Machine-learning estimates, not calculations

We ran ML-r²SCAN+rVV10 on Pm-3m MgPd(110) on P21/m V2O5(001) (remark: this method failed a lab check: work of separation) and found that its interfacial work of separation is 1.85 J m⁻².
We ran ML-r²SCAN+rVV10 on TaO2 (100)/Pd20Te7 (11-20) and found that its interfacial work of separation is 0.73 J m⁻².
We ran ML-r²SCAN+rVV10 on CsAuCl3 (001)/zinc-blende BN (100) and found that its interfacial work of separation is 0.32 J m⁻².
We ran ML-r²SCAN+rVV10 on MoO3 (100)/t-ZrO2 (100) and found that its interfacial work of separation is 0.62 J m⁻².
When LaMg2 (100)/MgO (100) is calculated with ML-r²SCAN+rVV10 (remark: this method failed a lab check: work of separation), the interfacial work of separation is 0.89 J m⁻².
When TiN (100)/OsSi (100) is calculated with ML-r²SCAN+rVV10 (remark: this method failed a lab check: work of separation), the interfacial work of separation is 2.75 J m⁻².
When Si3Ge (112) [diamond structure (110)]/orthorhombic CaSnO3 (001) is calculated with ML-r²SCAN+rVV10, the interfacial work of separation is 2.67 J m⁻².
When Ba3SnO (100)/Au (111) is calculated with ML-r²SCAN+rVV10, the interfacial work of separation is 1.93 J m⁻².
We ran ML-r²SCAN+rVV10 on YZn (100)/Nb3B2 (111) and found that its interfacial work of separation is 3.47 J m⁻².
When Sn(100) on TaSi2(11−21) (C40 structure) is calculated with ML-r²SCAN+rVV10 (remark: this method has passed no lab check, and failed one on pairs that react), the interfacial work of separation is 1.73 J m⁻².
When In (101)/LaPd3 (111) is calculated with ML-r²SCAN+rVV10, the interfacial work of separation is 2.11 J m⁻².
When P-6m2 WN(10-10) on Pm-3m YPd3(110) is calculated with ML-r²SCAN+rVV10, the interfacial work of separation is 2.1 J m⁻².
When ZrRu (100)/V3Ge (110) is calculated with ML-r²SCAN+rVV10, the interfacial work of separation is 5.46 J m⁻².
When PdSi (011)/SrPd5 (10-10) is calculated with ML-r²SCAN+rVV10, the interfacial work of separation is 3.64 J m⁻².
When Rb2S (110)/Li3N (10-10) is calculated with ML-r²SCAN+rVV10, the interfacial work of separation is 0.44 J m⁻².
When IrO2 (100)/CsBr (110) is calculated with ML-r²SCAN+rVV10 (remark: this method failed a lab check: work of separation), the interfacial work of separation is 0.82 J m⁻².
We ran ML-r²SCAN+rVV10 on Ti2GaN (0001)/PtS (101) (remark: this method failed a lab check: work of separation) and found that its interfacial work of separation is 4 J m⁻².
We ran ML-r²SCAN+rVV10 on Cr2AlC (10-10)/VB (111) and found that its interfacial work of separation is 3.02 J m⁻².
We ran ML-r²SCAN+rVV10 on Os (10-10)/Ni2B (110) and found that its interfacial work of separation is 4.92 J m⁻².
We ran ML-r²SCAN+rVV10 on P63/mmc AuSn(0001) on R-3m Bi2Te2Se(0001) (remark: this method failed a lab check: work of separation) and found that its interfacial work of separation is 0.81 J m⁻².
We ran ML-r²SCAN+rVV10 on TiAlN2 (110) [rock salt (100)]/ThP (100) and found that its interfacial work of separation is 1.18 J m⁻².
When R-3m Ba2NF(01-12) on Cmcm InVO4(010) is calculated with ML-r²SCAN+rVV10, the interfacial work of separation is 0.99 J m⁻².
We ran ML-r²SCAN+rVV10 on LiO (10-12)/RuTe2 (110) and found that its interfacial work of separation is 1.07 J m⁻².
When Co2B (110)/PtSi (101) is calculated with ML-r²SCAN+rVV10, the interfacial work of separation is 4.03 J m⁻².
We ran ML-r²SCAN+rVV10 on Pm (0001)/Ti5Se4 (100) and found that its interfacial work of separation is 1.58 J m⁻².
When F-43m AlSb(110) on Pn-3m Cu2O(110) is calculated with ML-r²SCAN+rVV10, the interfacial work of separation is 1.77 J m⁻².
When P21/m MoTe2(001) on R-3m NaInSe2(01-12) is calculated with ML-r²SCAN+rVV10 (remark: this method failed a lab check: work of separation), the interfacial work of separation is 0.2 J m⁻².
When I-42m V3S(110) on P-3m1 TiSe2(0001) is calculated with ML-r²SCAN+rVV10, the interfacial work of separation is 1.63 J m⁻².
When SrCaSn (100)/AlGaN2 (010) [wurtzite (10-10)] is calculated with ML-r²SCAN+rVV10, the interfacial work of separation is 1.61 J m⁻².
We ran ML-r²SCAN+rVV10 on Pm-3m ZrRh3(100) on Pm-3m ScF3(110) (remark: this method failed a lab check: work of separation) and found that its interfacial work of separation is 1.13 J m⁻².
We ran ML-r²SCAN+rVV10 on the NiGe (011)–Ta (110) interface (remark: this method has passed no lab check, and failed one on pairs that react) and found that its interfacial work of separation is 3.68 J m⁻².
When P6222 NbSi2(10-10) on Pm-3m MgAu(100) is calculated with ML-r²SCAN+rVV10, the interfacial work of separation is 2.49 J m⁻².